Machine-learning estimates, not calculations

formula & symmetry & system & theory & remark & transition level above valence band (-1/-3) [eV] \\
\hline
β-gallium oxide & C2/m & defect pair of zinc at the gallium position and the oxygen self-interstitial & surrogate HSE06 & shallow levels aren't counted & 3.7 \\